Estimated by a model fitted to DFT

Calculations on As on O's site next to interstitial H in monoclinic HfO2 (space group P21/c) with ML-HSE06 yield an association energy (> 0 is attractive) for As_{O}⁺ + H_{i}⁺ -> (As_{O}-H_{i})²⁺ of 0.54 eV.